Machine-learning estimates, not calculations

TiTc(110) (Pm-3m)/Ru(0001) (P6₃/mmc) | ML-estimated r²SCAN+rVV10 | interface separation energy 5.5 J m⁻²
MgF₂(110) (P4₂/mnm)/Rb₂PtCl₆(100) (Fm-3m) | ML-estimated r²SCAN+rVV10 | interface separation energy 0.2 J m⁻²
ZnTe(100) (F-43m)/CaO(100) (Fm-3m) | ML-estimated r²SCAN+rVV10 | interface separation energy 0.6 J m⁻²
Ge(111) (Fd-3m)/NaH(100) (Fm-3m) | ML-estimated r²SCAN+rVV10 | interface separation energy 0.7 J m⁻²
Tc(10-11) (P6₃/mmc)/YPt₃(111) (Pm-3m) | ML-estimated r²SCAN+rVV10 | interface separation energy 4.4 J m⁻²
Fm-3m Ac(110) on Ama2 Sr2SnS4(010) | ML-estimated r²SCAN+rVV10 (remark: this method failed a lab check: work of separation) | interface separation energy 2.2 J m⁻²
Ag(111)/lithium metasilicate-type Li₂SiO₃(100) stack | ML-estimated r²SCAN+rVV10 (remark: this method failed a lab check: a work of adhesion's change between two substrates) | work of interfacial separation per unit area 0.4 J m⁻²
Ama2 Sr2GeSe4(010) on P42/mnm MgF2(100) | ML-estimated r²SCAN+rVV10 | interface separation energy 0.5 J m⁻²